# Values estimated by a neural network for real and hypothetical materials

Calculations on 312 MAX phase Zr₃SnC₂ with ML-r²SCAN yield a R(633 nm) of 52 %.
With ML-r²SCAN, we obtain for Cd2CuF6 (I4/mmm) a spacing of the two lowest conduction bands in the spin channel of the CBM of 2.3 eV.
Calculations on trigonal Ca₅Co₁₂Ni₉As₆P₇ (P3m1, No. 156) with ML-r²SCAN yield an imaginary dielectric function ε2 (interband only) at 1 eV of 30.
Calculations on rhombohedral K₆TeO₆ (R-3, No. 148) with ML-r2SCAN shifted to the HSE06 gap yield a refractive index for 589 nm light polarised parallel to the c-axis of 1.7.
With ML-r2SCAN+rVV10, we obtain for amorphous C₇₆Zr₂₄ (density 2.417 g/cm³) (remark: a learned potential made the glass; the potential biases the coordination) an average atomic coordination of 4.
With ML-r²SCAN, we obtain for monoclinic Y₃TiZnAg₅S₁₀ (P2, No. 3) (at 300 K) a lattice thermal diffusivity of 0.34 mm²/s.
Calculations on hexagonal Tl₃MnO₄ (P6₃, No. 173) with ML-r²SCAN yield a dimensionless Fröhlich hole–phonon coupling constant of 4.
With ML-r²SCAN, we obtain for tetragonal ordered Hf₀.₅Zr₀.₅GeO₄ (I-4m2, No. 119) an ab-plane effective electron mass of 0.5 m0.
With ML-r²SCAN, we obtain for a neutral vacancy on the copper sublattice in tetragonal copper diphosphide (P4₁2₁2, No. 92) a net moment change per monovacancy (ΔM_vac) of 0.00 μB.
With ML-r²SCAN, we obtain for tetragonal ScCrAl₅ (P4/mmm, No. 123) a volume-normalised absorption cross-section of a small spherical particle in water over 700–1350 nm of 5.1 μm²/μm³.
With ML-r²SCAN, we obtain for monoclinic NaGe₂PN₄ (C2/c, No. 15) a gap to the next-higher conduction band of 0.6 eV.
With ML-r²SCAN, we obtain for monoclinic TiCu₂PoF₁₂ (C2, No. 5) a lower limit of lattice thermal conductivity of 0.81 W/m·K.
With ML-r2SCAN shifted to the HSE06 gap, we obtain for monoclinic disilver carbonate (C2/c, No. 15) a predicted absorption onset energy minus bandgap of 1.12 eV.
Calculations on Cmcm TiSi2(001) on Cmce Bi2TeO6(010) with ML-r2SCAN+rVV10 yield a minimum distance across the interface d_min of 1.6 Å.
With ML-r²SCAN, we obtain for Sc3Pd2AgIn3 (P-62m) a lowest principal unscreened plasma frequency of 2.0 eV.
Calculations on the (10-11) surface of Sr3Mn2HfO9 (R-3m) with ML-r2SCAN+U yield a directionally averaged tensile surface stress of -0.7 N/m.
Calculations on tetragonal FeVO₂ (P-4m2, No. 115) with ML-r2SCAN+rVV10 yield a lowest principal unscreened plasma frequency of 1.0 eV.
With ML-r2SCAN+rVV10, we obtain for monoclinic FeC₆O₂B₆H₈ (C2/m, No. 12) a V/N of 8.2 Å^3/atom.
Calculations on hexagonal Ba₂Li₃Ga₆H₂N₉ (P6₃/mmc, No. 194) with ML-r2SCAN and r2SCAN+rVV10 yield an ionic contribution to the dielectric constant of 10.
Calculations on Sb2InGaSeS3 (P1) with ML-r2SCAN + SOC yield a conduction-band spin-splitting coefficient α of 0.493 eV Å.
With ML-r²SCAN, we obtain for cubic TiGeNOF₉ (P2₁3, No. 198) (at 300 K) a median phonon scattering time for heat-carrying modes of 2.7 ps.
Calculations on P-6m2 tungsten carbide (10-11) grown on P6₃/mmc silver cobalt oxide (0001) with ML-r2SCAN+rVV10 yield an interface dipole barrier of 0.2 eV.
With ML-r2SCAN+U+rVV10, we obtain for rhombohedral ordered Na₀.₄Li₀.₆ScO₂ (R3, No. 146) a crystal density of 3.5 g/cm3.
Calculations on N8H5F (P21) with ML-HSE06 yield a predicted smallest direct gap of 6.1 eV.